ML-r2SCAN+rVV10 with HSE06 band edges predicts that an Ag (001)/SrO-terminated SrTiO3 (001) (cubic perovskite structure) stack has a φBn of 1.4 eV.

ML-r2SCAN+rVV10 with HSE06 band edges gives a Sn (100)/LiCl (001) (rock salt structure) stack a φBn of 4.0 eV.

ML-r2SCAN+rVV10 with HSE06 band edges gives an Au (001)/La2SiO5 (−101) (X1 oxyorthosilicate structure) stack a φBn of 3.5 eV.

ML-r2SCAN+rVV10 with HSE06 band edges predicts that a Cu3Au (111)/NaCl (001) (rock salt structure) stack has a φBn of 3.2 eV.

ML-r2SCAN+rVV10 with HSE06 band edges gives a Fe (110)/ZnO (11−20) (wurtzite structure) stack a φBn of -0.1 eV.

ML-r2SCAN+rVV10 with HSE06 band edges gives a CoAl (110)/GaN (11−20) (wurtzite structure) stack a φBn of 1.2 eV.

ML-r2SCAN+rVV10 with HSE06 band edges gives an Ir (111)/BN (110) (zinc blende structure) stack a φBn of 3.3 eV.

ML-r2SCAN+rVV10 with HSE06 band edges gives a Ca (001)/Li-terminated LiAlO2 (101) (γ-LiAlO2 structure) stack a φBn of 0.9 eV.

ML-r2SCAN+rVV10 with HSE06 band edges predicts that an Al3Sc (111)/Ta3N5 (110) (pseudobrookite structure) stack has a φBn of 0.2 eV.

ML-r2SCAN+rVV10 with HSE06 band edges gives a CoAl (110)/LaOCl (001) (matlockite structure) stack a φBn of 2.0 eV.

ML-r2SCAN+rVV10 with HSE06 band edges gives an Au (001)/MgTiO3 (0001) (ilmenite structure) stack a φBn of 3.1 eV.

ML-r2SCAN+rVV10 with HSE06 band edges gives a RuAl (110)/Si-terminated La2SiO5 (010) (X1 oxyorthosilicate structure) stack a φBn of 2.2 eV.

ML-r2SCAN+rVV10 with HSE06 band edges predicts that a Sr (111)/CaF2 (110) (fluorite structure) stack has a φBn of 1.8 eV.

ML-r2SCAN+rVV10 with HSE06 band edges predicts that a Ga (010)/PbF2 (110) (fluorite structure) stack has a φBn of 2.2 eV.

ML-r2SCAN+rVV10 with HSE06 band edges predicts that Zr(0001) on KBr(001) (rock salt structure) has a φBn of 1.2 eV.

ML-r2SCAN+rVV10 with HSE06 band edges gives a Sn (100)/KBr (001) (rock salt structure) stack a φBn of 2.7 eV.